Estimates for ideal, clean interfaces

Task: estimate the ML-predicted r2SCAN+rVV10 result for Al (111) [Fm-3m] on a CuAu3 (111) [Pm-3m] substrate.
Answer: interfacial work of separation 2.9 J m⁻²

Q: What does ML-predicted r2SCAN+rVV10 give for Cc BiScO3(010) on Pnma CaSnO3(001)?
A: The interfacial work of separation is 2.8 J m⁻².

Q: What does ML-predicted r2SCAN+rVV10 give for Pna21 ZnCl2(010) on Pnnm FeP2(101)?
A: The interfacial work of separation is 0.7 J m⁻².

Task: estimate the ML-predicted r2SCAN+rVV10 result for C (0001) [P63/mmc] on a Ba2Bi2O5 (10-1) [P21/c] substrate (remark: this method failed a lab check: work of separation).
Answer: interfacial work of separation 0.3 J m⁻²

Task: estimate the ML-predicted r2SCAN+rVV10 result for LaSe (100) [Fm-3m] on a PbS (110) [Fm-3m] substrate (remark: this method failed a lab check: work of separation).
Answer: interfacial work of separation 1 J m⁻²

Task: estimate the ML-predicted r2SCAN+rVV10 result for P63/mmc Tc(10-10) on R-3m KYS2(10-14) (remark: this method failed a lab check: work of separation).
Answer: interfacial work of separation 1.7 J m⁻²

Q: What does ML-predicted r2SCAN+rVV10 give for the interface between Pt3Sn (111) and TaN-terminated TaN (0001) (ε-TaN type) (remark: this method has passed no lab check, and failed one on pairs that react)?
A: The interfacial work of separation is 2.3 J m⁻².

Task: estimate the ML-predicted r2SCAN+rVV10 result for Bi2Te3 (0001) [R-3m] on a RuTe2 (111) [Pa-3] substrate.
Answer: interfacial work of separation 0.4 J m⁻²

Q: What does ML-predicted r2SCAN+rVV10 give for Ni (100) [Fm-3m] on a SnO (001) [P4/nmm] substrate (remark: this method failed a lab check: work of separation)?
A: The interfacial work of separation is 2 J m⁻².

Q: What does ML-predicted r2SCAN+rVV10 give for WS2 (0001) [P63/mmc] on an YNiSb (110) [F-43m] substrate?
A: The interfacial work of separation is 0.7 J m⁻².

Q: What does ML-predicted r2SCAN+rVV10 give for 4H SiC (0001)A on a Cs2GeF6 (111) [Fm-3m] substrate?
A: The interfacial work of separation is 0.7 J m⁻².

Q: What does ML-predicted r2SCAN+rVV10 give for TaNi3 (100) [Pmmn] on a Li3PO4 (100) [Pnma] substrate (remark: this method failed a lab check: work of separation)?
A: The interfacial work of separation is 1.1 J m⁻².